Surrogate-model predictions

crystal  space group  case  method  remark  +2/+1 thermodynamic level below the CBM [eV]
InGaZnO4  P2/m  one Li atom in place of a host Ga atom with one Re atom in place of a host Zn atom as its nearest neighbour, an ordered alloy  ML-HSE06  shallow levels aren't counted  1.6